Formula, Symmetry, System, Theory, Remark, Result
amorphous As83Sc17 oxynitride with 12% N, -, -, an ML model of a learned potential, -, density 3.83 g/cm³
Cu4 Si4 Y3, No. 71, "neutral vacancy on the Cu sublattice (VCu), Cu-rich", ML-r²SCAN, -, formation energy 1.42 eV
Ba3 S7 Zr2, No. 63, -, ML-r²SCAN+rVV10, -, predicted band gap 0.86 eV
Co11 Mg6 P7 Sc12, No. 166, -, ML-r²SCAN, -, resistivity at 300 K 85 μΩ cm
BaTa2O6 (barium metatantalate), No. 162, (10-11) slab, ML-r²SCAN, -, ionization potential 7.23 eV
a-ZrO2/crystalline Nb3ZrN4 interface, -, -, ML-r²SCAN, a learned potential made the glass; this method failed a lab check, effective work function 3.58 eV
H3 K1 N8 O2 Sn2, No. 2, -, ML-r²SCAN and r²SCAN+rVV10, -, static dielectric constant 6.6
Immm Rb2PtS2(001) on F-43m CdSe(110), -, -, ML-r²SCAN+rVV10 with HSE06 band edges, -, valence offset (film less substrate) 1.57 eV
InP (indium monophosphide), No. 186, N substituting for P (NP), ML-HSE, further charges may be stable, transition level above valence band (0/-1) 1.77 eV
cerium (001) on a hafnium oxide (110) (polar orthorhombic hafnia structure) substrate, -, -, ML-r²SCAN+rVV10 with HSE06 band edges, -, electron barrier 1.60 eV
BaSnF6 (barium hexafluorostannate), No. 148, O substituting for F (OF), ML-r²SCAN with HSE06 band edges, further charges may be stable, transition level above valence band (0/-1) 4.54 eV
Cu1 H1 Hg2 Rh3 Sc3, No. 166, -, ML-r²SCAN, -, shear modulus 31.9 GPa
ErTl3Ga12Se17, P21/m, -, ML-r²SCAN+D4, -, shear modulus 16.4 GPa
junction between In0.0625Al0.75Ga0.1875N and zinc oxide grown on Al0.1875Ga0.8125N(10−10), -, -, ML-HSE06 with spin–orbit coupling, this method failed a lab check, hole barrier from the first layer into the second -0.54 eV
GaGe3N5, P63/m, -, ML-r²SCAN+rVV10, -, shear modulus 81 GPa
Al1 Hf1 N2, No. 123, (100) slab, ML-r²SCAN, -, work function 2.72 eV